crystal & symmetry & method & result \\
\hline
Tl18H28N2O2 & P-1 & ML-r²SCAN+rVV10 & valence-band hole effective mass 0.87 m_e \\
copper titanium oxide Cu3TiO4 & P21/c & ML-r²SCAN+U & valence-band hole effective mass 4.7 m_e \\
La2Nd3TeMo3N10 & P-1 & ML-r²SCAN+rVV10, averaged at 300 K & ⟨m_h*⟩ 3.5 m_e \\
Sc3CoBS7 & P63 & ML-r2SCAN & valence-band hole effective mass 2.56 m_e \\
lithium molybdenum oxide Li4Mo5O17 & P-1 & ML-r2SCAN & valence-band hole effective mass 13.0 m_e \\
ordered Mg0.75Zn0.25Te & P-4m2 & ML-r²SCAN+rVV10 & valence-band hole effective mass 0.87 m_e \\
Ba(OH)F & Pmn21 & ML-r2SCAN & valence-band hole effective mass 5.0 m_e \\
Ba11Si4O18S & I4/mmm & ML-r2SCAN & valence-band hole effective mass 2.64 m_e \\
NaAl2MoO3F7 & P-1 & ML-r2SCAN & valence-band hole effective mass 8.6 m_e \\
AgZnBO3 & P-1 & ML-r2SCAN & valence-band hole effective mass 3.4 m_e \\
Si12H17Cl2NO4 & P21/c & ML-r²SCAN+rVV10 & valence-band hole effective mass 5.0 m_e \\
C8H11As3O4 & P21 & ML-r²SCAN+rVV10 & valence-band hole effective mass 5.0 m_e \\
Ba2Al2Te5 & C2/c & ML-r2SCAN & valence-band hole effective mass 1.01 m_e \\
NH4LuP2O7 & P21/c & ML-r2SCAN & valence-band hole effective mass 14.4 m_e \\
silver scandium tin sulfide AgScSnS3 & Cmcm & ML-r2SCAN & valence-band hole effective mass 0.71 m_e \\
Gd6Al3TlP2S19 & P2 & ML-r2SCAN & valence-band hole effective mass 3.7 m_e \\
LiAg2SbS4 & I-42m & ML-r2SCAN & valence-band hole effective mass 1.04 m_e \\
AsCu3Se3 & R-3 & ML-r2SCAN & valence-band hole effective mass 0.76 m_e \\
cesium titanium fluoride Cs3TiF6 & Immm & ML-r²SCAN+U & valence-band hole effective mass 41 m_e \\
Cs5ClF4 & P2 & ML-r²SCAN+rVV10 & valence-band hole effective mass 4.5 m_e \\
GeSe & P2/m & ML-r²SCAN+rVV10 & valence-band hole effective mass 0.35 m_e \\
cesium thallium antimonide Cs2TlSb & P21/m & ML-r²SCAN+rVV10 & valence-band hole effective mass 1.51 m_e \\
Sr2MnFeMo4O16 & P-3m1 & ML-r²SCAN+U & valence-band hole effective mass 19.2 m_e \\
AgMnAs2O7 & P21/c & ML-r²SCAN+U & valence-band hole effective mass 7.2 m_e \\
Nd2Fe2O3Te2 & I4/mmm & ML-r2SCAN & valence-band hole effective mass 3.10 m_e \\
NaLiTa2O6 & R3m & ML-r2SCAN & valence-band hole effective mass 2.54 m_e \\
potassium zinc niobium oxide K3Zn2NbO6 & C2/m & ML-r2SCAN & valence-band hole effective mass 2.72 m_e \\
Na2Mg3(SO4)3(OH)2·4H2O & Cmc21 & ML-r2SCAN & valence-band hole effective mass 15.7 m_e \\
lithium cerium bismuth sulfide LiCeBiS4 & Imma & ML-r²SCAN+rVV10 & valence-band hole effective mass 1.16 m_e \\
KMoO2(AsO4) & Pnma & ML-r2SCAN & valence-band hole effective mass 7.2 m_e \\
scandium tungsten oxide Sc2WO6 & C2/c & ML-r2SCAN & valence-band hole effective mass 2.51 m_e \\
Ca4In2O7 & Cmcm & ML-r²SCAN+rVV10 & valence-band hole effective mass 1.67 m_e \\